Approximate values from a learned model for known or invented materials (not calculations)

non-crystalline Al41.1Ca2.6O40.6N15.8; ML-r²SCAN (remark: a learned potential made the glass); low-frequency dielectric constant 9.3
non-crystalline Ta21.4Si4.8Ge3.6O70.2; ML-r²SCAN (remark: a learned potential made the glass); low-frequency dielectric constant 13.5
non-crystalline SiTeS (atomic ratio Si:Te:S = 31:55:14); ML-r²SCAN (remark: a learned potential made the glass); low-frequency dielectric constant 9.4
amorphous Ni65Zn30B5 oxide; ML-r²SCAN (remark: a learned potential made the glass); low-frequency dielectric constant 12.2